{"formula": "a-Hf–La–O–N (23.6 at.% Hf, 15.1 at.% La, 44.1 at.% O and 17.2 at.% N)", "xc": "ML-r²SCAN with HSE06's shift", "remark": "a learned potential made the glass; this method failed a lab check", "predicted E_g (Tauc) [eV]": 3.59}
{"formula": "a-Ge₁₈.₅Si₁₀.₃B₅.₅O₆₅.₈", "xc": "ML-r²SCAN with HSE06's shift", "remark": "a learned potential made the glass; this method failed a lab check", "predicted E_g (Tauc) [eV]": 5.57}
{"formula": "amorphous Si68Al32 oxynitride with 46% N", "xc": "ML-r²SCAN with HSE06's shift", "remark": "a learned potential made the glass; this method failed a lab check", "predicted E_g (Tauc) [eV]": 5.24}
{"formula": "a-GeTeSe (atomic ratio Ge:Te:Se = 29:51:20)", "xc": "ML-r²SCAN with HSE06's shift", "remark": "a learned potential made the glass; this method failed a lab check", "predicted E_g (Tauc) [eV]": 0.74}
{"formula": "a-HfInSeS (atomic ratio Hf:In:Se:S = 41:17:29:13)", "xc": "ML-r²SCAN with HSE06's shift", "remark": "a learned potential made the glass; this method failed a lab check", "predicted E_g (Tauc) [eV]": 2.08}
{"formula": "a-Si₁₄.₃W₁₄.₃O₇₁.₄", "xc": "ML-r²SCAN with HSE06's shift", "remark": "a learned potential made the glass; this method failed a lab check", "predicted E_g (Tauc) [eV]": 4.30}
{"formula": "a-GeSbTeSe (atomic ratio Ge:Sb:Te:Se = 25:17:48:10)", "xc": "ML-r²SCAN with HSE06's shift", "remark": "a learned potential made the glass; this method failed a lab check", "predicted E_g (Tauc) [eV]": 0.62}
{"formula": "a-SbTeSeS (atomic ratio Sb:Te:Se:S = 25:32:19:24)", "xc": "ML-r²SCAN with HSE06's shift", "remark": "a learned potential made the glass; this method failed a lab check", "predicted E_g (Tauc) [eV]": 0.87}
{"formula": "amorphous Ge33As20Li47", "xc": "ML-r²SCAN with HSE06's shift", "remark": "a learned potential made the glass; this method failed a lab check", "predicted E_g (Tauc) [eV]": 1.52}
{"formula": "a-BaPSe (atomic ratio Ba:P:Se = 55:4:41)", "xc": "ML-r²SCAN with HSE06's shift", "remark": "a learned potential made the glass; this method failed a lab check", "predicted E_g (Tauc) [eV]": 2.27}
{"formula": "amorphous Hf55Ge36Ca9 oxide", "xc": "ML-r²SCAN with HSE06's shift", "remark": "a learned potential made the glass; this method failed a lab check", "predicted E_g (Tauc) [eV]": 5.21}
{"formula": "a-GaAlSe (atomic ratio Ga:Al:Se = 32:28:40)", "xc": "ML-r²SCAN with HSE06's shift", "remark": "a learned potential made the glass; this method failed a lab check", "predicted E_g (Tauc) [eV]": 1.84}
{"formula": "a-AsTeSe (atomic ratio As:Te:Se = 5:60:35)", "xc": "ML-r²SCAN with HSE06's shift", "remark": "a learned potential made the glass; this method failed a lab check", "predicted E_g (Tauc) [eV]": 0.63}
{"formula": "a-Hf₁₈.₇Si₁₁.₂Ga₄.₁O₆₆", "xc": "ML-r²SCAN with HSE06's shift", "remark": "a learned potential made the glass; this method failed a lab check", "predicted E_g (Tauc) [eV]": 5.73}
{"formula": "a-Lu₁₆.₉Hf₁₅.₈Al₄.₁O₆₃.₂", "xc": "ML-r²SCAN with HSE06's shift", "remark": "a learned potential made the glass; this method failed a lab check", "predicted E_g (Tauc) [eV]": 5.50}
{"formula": "amorphous Si72Al15Sc13 oxide", "xc": "ML-r²SCAN with HSE06's shift", "remark": "a learned potential made the glass; this method failed a lab check", "predicted E_g (Tauc) [eV]": 6.32}
{"formula": "amorphous Zn12Se30S58", "xc": "ML-r²SCAN with HSE06's shift", "remark": "a learned potential made the glass; this method failed a lab check", "predicted E_g (Tauc) [eV]": 1.77}
{"formula": "a-GeSbTe (atomic ratio Ge:Sb:Te = 16:67:17)", "xc": "ML-r²SCAN with HSE06's shift", "remark": "a learned potential made the glass; this method failed a lab check", "predicted E_g (Tauc) [eV]": 0.27}
{"formula": "a-Hf₂₄.₈Mg₁₂.₈O₆₂.₄", "xc": "ML-r²SCAN with HSE06's shift", "remark": "a learned potential made the glass; this method failed a lab check", "predicted E_g (Tauc) [eV]": 5.59}
{"formula": "a-AsTeS (atomic ratio As:Te:S = 18:51:31)", "xc": "ML-r²SCAN with HSE06's shift", "remark": "a learned potential made the glass; this method failed a lab check", "predicted E_g (Tauc) [eV]": 0.75}
{"formula": "a-Al₃₀.₆P₆.₇O₆₂.₇", "xc": "ML-r²SCAN with HSE06's shift", "remark": "a learned potential made the glass; this method failed a lab check", "predicted E_g (Tauc) [eV]": 6.11}
{"formula": "a-Si–Zr–O–N (31.5 at.% Si, 6.9 at.% Zr, 31.4 at.% O and 30.2 at.% N)", "xc": "ML-r²SCAN with HSE06's shift", "remark": "a learned potential made the glass; this method failed a lab check", "predicted E_g (Tauc) [eV]": 3.78}
{"formula": "a-Sn₂₇.₉Ga₆.₅O₆₅.₆", "xc": "ML-r²SCAN with HSE06's shift", "remark": "a learned potential made the glass; this method failed a lab check", "predicted E_g (Tauc) [eV]": 2.27}
{"formula": "a-GaSiS (atomic ratio Ga:Si:S = 25:32:43)", "xc": "ML-r²SCAN with HSE06's shift", "remark": "a learned potential made the glass; this method failed a lab check", "predicted E_g (Tauc) [eV]": 1.55}